Rough figures, taken from calculations and perturbed at random.

If you need the φBn for cubic LaH2(110)/tetragonal Tb2O2Te(103) (remark: this method failed a lab check: a barrier's change between two metals on one substrate; 4f levels left out), approximate r2SCAN+rVV10 with HSE06 band edges gives -0.04 eV.
The electron barrier from phosphorene into WSeTe for WSeTe on phosphorene, according to approximate r2SCAN+rVV10 with HSE06 band edges, is 0.2 eV.
For C in place of Sb at the interface of InAs on GaSb(001) (1.33×10¹⁴ per cm²), the total energy with the impurity replacing Sb in the first atomic layer of GaSb minus that with it at the main interface site at the approximate r2SCAN level of theory is -0.01 eV.
In this work, the hole barrier from ZnS0.9375Te0.0625 into AlP for the ZnS1−xTex (x = 0.0625)/AlP interface grown on Al0.9375Ga0.0625P(110) at the approximate HSE06 + spin-orbit coupling level is about -0.07 eV.
With approximate r2SCAN+rVV10 with HSE06 band edges, the electron barrier from Cu2WS4 into MoS2 for MoS2/Cu2WS4 bilayer is -0.39 eV.
Within the approximate r2SCAN+rVV10 with HSE06 band edges approximation, the hole barrier from BaHCl into CdS for P4/nmm BaHCl(001) on P63mc CdS(11-20) takes the value about -0.17 eV.
In this work, the φBp for the 6H-SiC(000-1)/CoAl interface (remark: this method failed its lab check) at the approximate r2SCAN with HSE06 band edges level is about 2.48 eV.
Method: approximate r2SCAN; property: barrier to long-range migration in three dimensions; structure: the W–vacancy pair moving on the Ag sublattice in fcc Ag (remark: The lowest form has the vacancy as far from the guest as the definition allows, so they may repel, and be kept together only by the definition); value: about 0.77 eV.
Estimated interfacial work of separation for the Pb(001)/NbC(001) interface (approximate r2SCAN+rVV10): about 1.25 J/m^2.
